crystal, method, remark, electron barrier from the first layer into the second layer [eV]
"interface of Al₀.₅Ga₀.₅As₀.₃₁₂₅Sb₀.₆₈₇₅ with Zn₀.₅Cd₀.₅Se, strained to In₀.₁₈₇₅Al₀.₁₈₇₅Ga₀.₆₂₅As (110)", ML-HSE06 + spin-orbit coupling, this method failed a lab check, -0.50
In0.8125Ga0.1875As/InAs0.6875P0.3125 on In0.75Al0.25As(001), ML-HSE06 + spin-orbit coupling, this method failed a lab check, 0.12
"interface of Hg₀.₅Zn₀.₅S with Si₀.₈₁₂₅Ge₀.₁₈₇₅, strained to Ge (110)", ML-HSE06 + spin-orbit coupling, this method failed a lab check, 0.48
"interface of In₀.₂₅Al₀.₆₂₅Ga₀.₁₂₅Sb with In₀.₃₁₂₅Al₀.₆₈₇₅As₀.₅Sb₀.₅, strained to GaSb (001)", ML-HSE06 + spin-orbit coupling, this method failed a lab check, -0.30
"interface of CdS₀.₁₈₇₅Se₀.₈₁₂₅ with InP, strained to InP (001)", ML-HSE06 + spin-orbit coupling, this method failed a lab check, 0.32
Zn0.375Cd0.625Se/AlAs0.5625Sb0.4375 on InP(001), ML-HSE06 + spin-orbit coupling, this method failed a lab check, 0.85
In0.25Al0.1875Ga0.5625As/Al0.1875Ga0.8125As0.8125Sb0.1875 on GaAs(001), ML-HSE06 + spin-orbit coupling, this method failed a lab check, 0.20
"interface of Zn₀.₇₅Mg₀.₂₅S₀.₀₆₂₅Te₀.₉₃₇₅ with GaAs₀.₃₁₂₅Sb₀.₆₈₇₅, strained to InAs (110)", ML-HSE06 + spin-orbit coupling, this method failed a lab check, -0.95
"interface of Al₀.₆₈₇₅Ga₀.₃₁₂₅As₀.₄₃₇₅P₀.₅₆₂₅ with GaAs, strained to Si₀.₂₈₁₂₅Ge₀.₇₁₈₇₅ (001)", ML-HSE06 + spin-orbit coupling, this method failed a lab check, 0.06
In0.375Al0.625Sb/In0.5Al0.5Sb on CdTe(001), ML-HSE06 + spin-orbit coupling, this method failed a lab check, -0.14
In0.3125Ga0.6875As/In0.25Ga0.75As0.0625P0.9375 on GaAs(001), ML-HSE06 + spin-orbit coupling, this method failed a lab check, 0.55
"interface of Cd₀.₂₅Zn₀.₇₅O with Al₀.₀₆₂₅Ga₀.₉₃₇₅N, strained to GaN (0001)", ML-HSE06 + spin-orbit coupling, this method failed a lab check, 0.98